ML-r²SCAN+rVV10 predicts that CsHfAtPbCl8 [R-3] has an electron effective mass of 1.86 m0.

ML-DFT-r2SCAN gives Pa2Ta4Ni6O21 [Cmmm] a clamped-ion permittivity ε_∞ computed with the r2SCAN functional of 5.28.

ML-DFT-r2SCAN gives the Pt5Ga3–β-Ga2O3(100) interface an interfacial energy of 1.31 J/m^2.

ML-r²SCAN+rVV10 gives Cs3KAcNb2S13 [P3] a ΔE_f of -1.27 eV per atom.

ML-r²SCAN+U gives Li4NiPdO6 [C2] an effective hole mass of 3.3 m0.

ML-DFT-r2SCAN gives SrAs (011) [Immm] an ionization energy of 2.49 eV.

ML-DFT-r2SCAN gives Ta9Ti3V14Si15 [I4/mmm] a Drude plasma energy ħΩ_p of 2.50 eV.

ML-r²SCAN+rVV10 gives the neutral point defect V(S) in STe3 [R-3m] (μ_S at the S-rich limit) an E_f of 0.26 eV.

ML-HSE06+SOC predicts that the GaSb0.6875As0.3125/AlSb interface, pseudomorphic on In0.25Al0.75Sb(001) (remark: this method failed a lab check) has a valence band offset (first layer relative to the second layer) of 0.48 eV.

ML-r²SCAN with HSE06 band edges gives the VGe2–4H-SiC(000-1) interface (remark: this method failed a lab check) an electron injection barrier of 1.85 eV.

ML-DFT-r2SCAN gives CuCr5S8 (001) [I-4m2] a WF of 5.45 eV.

ML-r²SCAN+rVV10 with HSE06 band edges gives F-43m ZnTe(100) on Pnma Sr2Si(001) a valence band offset (film relative to the substrate) of -0.70 eV.